Rough figures, taken from calculations and perturbed at random

corundum (Al2O3), C in place of one O atom beside substitutional C on the Al sublattice by approximate HSE06 (remark: the host may rearrange around C_Al–C_O(+4); a level of C_Al–C_O may be missing) => complex binding energy, C_Al(+1) + C_O(+3) → C_Al–C_O(+4) 3.17 eV